According to ML-HSE06 hybrid DFT, the (010) facet of monoclinic Te2Ti7 (P21/c) (from the bulk band edges) has an electron affinity of 3.25 eV.

At the ML-HSE06 hybrid DFT level, the (10-14) facet of rhombohedral MnTiS3 (R-3) (from the bulk band edges) shows an electron affinity of 4.85 eV.

At the ML-r2SCAN meta-GGA level, the (001) facet of orthorhombic Ta2Sn3Pb3O15 (Fddd) (from the bulk band edges) shows an electron affinity of 4.60 eV.

At the ML-r2SCAN+rVV10 level, the (110) facet of cubic Ga7AlSb8 (F-43m) (from the bulk band edges) shows an electron affinity of 4.08 eV.

At the ML-r2SCAN+rVV10 level, the (221) facet of orthorhombic SrBa3Te4 (Cmmm) (from the bulk band edges) shows an electron affinity of 2.62 eV.

According to ML-HSE06 hybrid DFT, the (001) facet of triclinic NaLu2TiSnP2S11 (P-1) (from the bulk band edges) has an electron affinity of 3.85 eV.

According to ML-HSE06 hybrid DFT, the (010) surface of Ca3NbN3 (Cmcm) (from the bulk band edges) has an electron affinity of 1.44 eV.

According to ML-HSE06 hybrid DFT, the (01-1) facet of triclinic K2Ca3HoRh3F20 (P1) (from the bulk band edges) (remark: 4f levels left out) has an electron affinity of 3.79 eV.

According to ML-HSE06 hybrid DFT, the (10-1) facet of monoclinic Ca3PbO6 (P21/c) (from the bulk band edges) has an electron affinity of 3.87 eV.

According to ML-HSE06 hybrid DFT, the (110) facet of cubic Pb2CrTaO6 (Fm-3m) (from the bulk band edges) has an electron affinity of 3.01 eV.

According to ML-r2SCAN meta-GGA, the (001) facet of orthorhombic RaB2O4 (Pbcn) (from the bulk band edges) has an electron affinity of 0.69 eV.

At the ML-HSE06 hybrid DFT level, the (110) surface of NaPtAlO4 (Imma) (from the bulk band edges) shows an electron affinity of 2.37 eV.

According to ML-r2SCAN meta-GGA, the (110) facet of orthorhombic Ba2Sc2O5 (Cmc21) (from the bulk band edges) has an electron affinity of 0.60 eV.

According to ML-r2SCAN meta-GGA, the (0001) facet of trigonal KAg(CN)2 (P-31c) (from the bulk band edges) has an electron affinity of 2.33 eV.

At the ML-r2SCAN meta-GGA level, the (100) facet of olivine lithium nickel phosphate (from the bulk band edges) shows an electron affinity of 2.13 eV.

At the ML-HSE06 hybrid DFT level, the (001) facet of orthorhombic SnTaO4 (Pnna) (from the bulk band edges) shows an electron affinity of 3.70 eV.

According to ML-r2SCAN meta-GGA, the (010) facet of orthorhombic CsZnVO4 (Pna21) (from the bulk band edges) has an electron affinity of 2.66 eV.

According to ML-r2SCAN+rVV10, the (151) facet of orthorhombic CuO2N3 (Cmcm) (from the bulk band edges) has an electron affinity of 4.40 eV.

According to ML-HSE06 hybrid DFT, the (110) surface of BaTe3O8 (P42/m) (from the bulk band edges) has an electron affinity of 1.93 eV.

According to ML-HSE06 hybrid DFT, the (01-1) surface of Cs4Be2Cd2HgSe5S2 (P-1) (from the bulk band edges) has an electron affinity of 2.09 eV.

At the ML-HSE06 hybrid DFT level, the (100) surface of RbNaAgSb (Cmcm) (from the bulk band edges) shows an electron affinity of 0.99 eV.

At the ML-r2SCAN meta-GGA level, the (20-1) facet of monoclinic SrP4 (P21/c) (from the bulk band edges) shows an electron affinity of 3.09 eV.

According to ML-HSE06 hybrid DFT, the (10-11) facet of rhombohedral AgScV2Te4 (R3m) (from the bulk band edges) has an electron affinity of 3.68 eV.

At the ML-r2SCAN meta-GGA level, the (10-12) facet of trigonal PrYMoO6 (P-31c) (from the bulk band edges) (remark: 4f levels left out) shows an electron affinity of 4.28 eV.

At the ML-r2SCAN+rVV10 level, the (10-1) surface of TmSbTe3 (P21/m) (from the bulk band edges) (remark: 4f levels left out) shows an electron affinity of 4.25 eV.

According to ML-HSE06 hybrid DFT, the (001) surface of CoSbO2F (P-1) (from the bulk band edges) has an electron affinity of 2.53 eV.

According to ML-r2SCAN+rVV10, the (010) facet of orthorhombic C12H8Cl2MnN4 (Pnnm) (from the bulk band edges) has an electron affinity of 4.06 eV.

At the ML-r2SCAN meta-GGA level, the (110) facet of tetragonal Sr3GeO5 (P4/ncc) (from the bulk band edges) shows an electron affinity of -0.16 eV.

According to ML-r2SCAN meta-GGA, the (01-12) facet of rhombohedral CaSn(BO3)2 (R-3) (from the bulk band edges) has an electron affinity of 2.96 eV.

At the ML-r2SCAN+rVV10 level, the (001) facet of triclinic CuAlCOCl4 (P-1) (from the bulk band edges) shows an electron affinity of 3.13 eV.

According to ML-r2SCAN meta-GGA, the (010) surface of CaGaO(AlO3) (Ccc2) (from the bulk band edges) has an electron affinity of 2.00 eV.

According to ML-HSE06 hybrid DFT, the (311) facet of cubic strontium lutetium oxide (Fd-3m) (from the bulk band edges) has an electron affinity of 0.35 eV.